Formula	Space group	Method	Remark	Result
YMgCo	Cmcm	ML-r2SCAN	-	ωp,min 2.43 eV
monoclinic UPb₂Na₂Se₆	C2/m	ML-HSE06	-	estimated Eg^SOC 1.36 eV
TaRuSi	Pnma	ML-r2SCAN	-	elastic stiffness constant C12 201 GPa
trigonal FeSRuO₆	P-31c	ML-r2SCAN+U	-	maximum plasma frequency 0.70 eV
orthorhombic NbTe₃AsW₂	Immm	ML-r2SCAN	-	estimated Eg^SOC 0.00 eV
Rb2Cs3Nb3O10	C2/c	ML-r2SCAN	-	elastic stiffness constant C13 21 GPa
hexagonal Ga₂Au₄ZrSc	P-6m2	ML-r2SCAN	-	real part of the dielectric constant at a wavelength of 633 nm 8.3
EuH2	P63/mmc	ML-r2SCAN	-	imaginary relative permittivity (2nk) at 633 nm 3.4
rhombohedral MgCa₂H₆	R-3m	ML-r2SCAN+rVV10	-	density ρ 1.89 g/cm3
Ti2MnPd9	P4/mmm	ML-r2SCAN	-	ρλ 18.7 ×10⁻¹⁶ Ω m²
orthorhombic Ge₂SnO₄	Imma	ML-r2SCAN	-	constant-volume specific heat capacity at 298 K 0.433 J g⁻¹ K⁻¹
triclinic Bi₂Sr₉Te₆	P-1	ML-r2SCAN+rVV10	-	average sound velocity 2.16 km s⁻¹
amorphous Al54Sr25Si21 oxide	-	ML-r2SCAN+rVV10	a learned potential made the glass	average distance between bonded atoms 2.048 Å
Ba9Ca17VO27	P3m1	ML-r2SCAN	-	estimated volume deformation potential of the minimum direct band gap 1.69 eV
amorphous Co44Fe24B27Si5	-	ML-r2SCAN	a learned potential made the glass	average distance between bonded atoms 2.387 Å
CoPd2S6	P-3m1	ML-r2SCAN+U+rVV10	-	highest spin moment in any atom-centred sphere 0.63 Bohr magnetons
Ba3Ca2Nb6O20	P21/c	ML-r2SCAN	-	Fröhlich coupling constant α for holes 6.2
cubic NbLiFr₂I₆	Fm-3m	ML-r2SCAN+rVV10	-	magnetic moment per atom 0.021 Bohr magnetons per atom
orthorhombic VKCl₂F₂	Cmmm	ML-r2SCAN+U shifted to the HSE06 gap	-	index of refraction along c at a wavelength of 589 nm 1.69
rhombohedral C₁₁H₁₈P₂Sn	R3	ML-r2SCAN+rVV10	-	splitting between the lowest and second-lowest conduction bands 0.19 eV
(NO2)BF4	P21/c	ML-r2SCAN+rVV10 shifted to the HSE06 gap	-	ideal PCE at 0.5 μm absorber thickness (direct transitions only) 0.0 %
hexagonal Ti₄BiN₃	P6₃/mmc	ML-r2SCAN	-	electronic DOS at the Fermi energy 0.505 per eV per atom
Sn5Se8	Cm	ML-r2SCAN+D4	-	magnetic moment per atom 0.000 Bohr magnetons per atom
tetragonal LaSr₂GeO	P4/mmm	ML-r2SCAN+rVV10	-	λ_dip (reflectance) 624 nm